These calculated values have been blurred a little, so none is exact

approximate hybrid DFT (HSE06) run on diamond cubic Si (space group Fd-3m), N on Si's site next to N on Si's site finished: binding energy Eb for Fermi energy at the conduction band edge (energy cost of separating the pair) = 2.3 eV
approximate hybrid DFT (HSE06) run on GaSb, silicon-on-antimony substitution neighboring a silicon-on-antimony substitution finished: binding energy Eb for Fermi energy at the valence band edge (energy cost of separating the pair) = -0.18 eV
approximate hybrid DFT (HSE06) run on monoclinic InGaZnO4 (space group P2/m, no. 10), nitrogen-on-oxygen substitution neighboring a tungsten-on-indium substitution, ordered alloy (remark: W_In(+3) may not be converged) finished: binding energy Eb for Fermi energy at mid-gap (energy cost of separating the pair) = 1.1 eV
approximate hybrid DFT (HSE06) run on monoclinic HfZrO4 (space group Pc, no. 7), aluminum-on-hafnium substitution neighboring an aluminum-on-hafnium substitution, ordered alloy (remark: the host may rearrange around Al_Hf–Al_Hf(0)) finished: binding energy Eb for Al_{Hf} (q = 0) + Al_{Hf} (q = 0) -> (Al_{Hf}–Al_{Hf}) (q = 0) (energy cost of separating the pair) = 1.53 eV
approximate hybrid DFT (HSE06) run on bixbyite In2O3 (space group Ia-3), C on O's site next to W on In's site (remark: C_O–W_In(+6) has rearranged away from the named sites; the host may rearrange around C_O–W_In(+6); C_O–W_In(+6) may not be converged; the host may rearrange around C_O(+4); a level of C_O–W_In may be missing) finished: binding energy Eb for C_{O} (q = +4) + W_{In} (q = +3) + e⁻ -> (C_{O}–W_{In}) (q = +6) (energy cost of separating the pair) = -2.54 eV
approximate hybrid DFT (HSE06) run on low quartz (SiO2), carbon-on-oxygen substitution neighboring a carbon-on-oxygen substitution (remark: C_O–C_O(-4) may not be converged) finished: binding energy Eb for C_{O} (q = -2) + C_{O} (q = -2) -> (C_{O}–C_{O}) (q = -4) (energy cost of separating the pair) = -1.98 eV
approximate hybrid DFT (HSE06) run on 4H-SiC, chlorine-on-carbon substitution neighboring a silicon-site vacancy (remark: v_Si can rearrange into a lower defect) finished: binding energy Eb for Cl_{C} (q = +1) + V_{Si} (q = -1) -> (Cl_{C}–V_{Si}) (q = 0) (energy cost of separating the pair) = 6.05 eV
approximate hybrid DFT (HSE06) run on 2H-WS2 (space group P63/mmc), Nb on W's site next to a vacancy of W finished: binding energy Eb for neutral defects (energy cost of separating the pair) = 0.19 eV
approximate hybrid DFT (HSE06) run on diamond-cubic Ge (space group Fd-3m), Al on Ge's site next to N on Ge's site finished: binding energy Eb for neutral defects (energy cost of separating the pair) = 1.62 eV
approximate hybrid DFT (HSE06) run on cubic diamond (C), phosphorus on a lattice site neighboring phosphorus on a lattice site finished: binding energy Eb for Fermi energy at the valence band edge (energy cost of separating the pair) = -2.51 eV
approximate hybrid DFT (HSE06) run on ZnO, sodium-on-zinc substitution neighboring a zinc-site vacancy (remark: the host may rearrange around Na_Zn–v_Zn(0); a level of Na_Zn may be missing) finished: binding energy Eb for Na_{Zn} (q = -1) + V_{Zn} (q = +1) -> (Na_{Zn}–V_{Zn}) (q = 0) (energy cost of separating the pair) = 1.23 eV
approximate hybrid DFT (HSE06) run on zinc-blende ZnS (space group F-43m, no. 216), zinc-site vacancy neighboring a zinc-site vacancy (remark: v_Zn–v_Zn(-4) is lower with its parts further apart; v_Zn–v_Zn(-4) may not be converged; v_Zn–v_Zn can rearrange into a lower defect) finished: binding energy Eb for Fermi energy at the conduction band edge (energy cost of separating the pair) = -1.66 eV
approximate hybrid DFT (HSE06) run on cubic Cu2O (space group Pn-3m, no. 224), zinc-on-copper substitution neighboring hydrogen in an interstitial position finished: binding energy Eb for Zn_{Cu} (q = +1) + H_{i} (q = 0) -> (Zn_{Cu}–H_{i}) (q = +1) (energy cost of separating the pair) = 0.1 eV
approximate hybrid DFT (HSE06) run on A-La2O3, hafnium-on-lanthanum substitution neighboring a strontium-on-lanthanum substitution finished: binding energy Eb for Hf_{La} (q = -1) + Sr_{La} (q = -1) -> (Hf_{La}–Sr_{La}) (q = -2) (energy cost of separating the pair) = -0.32 eV
approximate hybrid DFT (HSE06) run on GaN, aluminum-on-gallium substitution neighboring a nitrogen-site vacancy finished: binding energy Eb for neutral defects (energy cost of separating the pair) = -0.28 eV
approximate hybrid DFT (HSE06) run on zinc-blende SiGe, arsenic-on-silicon substitution neighboring a phosphorus-on-germanium substitution, ordered alloy (remark: As_Si–P_Ge can rearrange into a lower defect) finished: binding energy Eb for As_{Si} (q = +1) + P_{Ge} (q = +1) + 2 e⁻ -> (As_{Si}–P_{Ge}) (q = 0) (energy cost of separating the pair) = 0.71 eV
approximate hybrid DFT (HSE06) run on monoclinic Ga2O3, beryllium-on-gallium substitution neighboring a calcium-on-gallium substitution (remark: the host may rearrange around Be_Ga–Ca_Ga(+1)) finished: binding energy Eb for Fermi level at the host's own trapped hole's level (energy cost of separating the pair) = 0.88 eV
approximate hybrid DFT (HSE06) run on wurtzite BeO (space group P63mc), F on O's site next to F on O's site finished: binding energy Eb for F_{O} (q = -1) + F_{O} (q = +1) -> (F_{O}–F_{O}) (q = 0) (energy cost of separating the pair) = 1.84 eV
approximate hybrid DFT (HSE06) run on monoclinic ZrO2 (space group P21/c, no. 14), chlorine-on-oxygen substitution neighboring a fluorine-on-oxygen substitution finished: binding energy Eb for Cl_{O} (q = -1) + F_{O} (q = 0) + e⁻ -> (Cl_{O}–F_{O}) (q = -2) (energy cost of separating the pair) = 0.31 eV
approximate hybrid DFT (HSE06) run on wurtzite AlN (space group P63mc), Y on Al's site next to Zr on Al's site finished: binding energy Eb for Fermi energy at the valence band edge (energy cost of separating the pair) = -0.08 eV
approximate hybrid DFT (HSE06) run on 2H-MoS2 (space group P63/mmc), F on S's site next to N on S's site finished: binding energy Eb for Fermi energy at mid-gap (energy cost of separating the pair) = 0.67 eV
approximate hybrid DFT (HSE06) run on m-HfO2, strontium-on-hafnium substitution neighboring a titanium-on-hafnium substitution (remark: the host may rearrange around Sr_Hf–Ti_Hf(+1); a lower state of Sr_Hf–Ti_Hf(+1) may be missing; the host may rearrange around Sr_Hf(+1)) finished: binding energy Eb for Sr_{Hf} (q = +1) + Ti_{Hf} (q = 0) -> (Sr_{Hf}–Ti_{Hf}) (q = +1) (energy cost of separating the pair) = 0.64 eV
approximate hybrid DFT (HSE06) run on MgO (space group Fm-3m), N on O's site next to interstitial H finished: binding energy Eb for N_{O} (q = -1) + H_{i} (q = -1) -> (N_{O}–H_{i}) (q = -2) (energy cost of separating the pair) = -0.29 eV
approximate hybrid DFT (HSE06) run on zinc-blende GaAs (space group F-43m), As on Ga's site next to Be on Ga's site finished: binding energy Eb for Fermi energy at the conduction band edge (energy cost of separating the pair) = 0.15 eV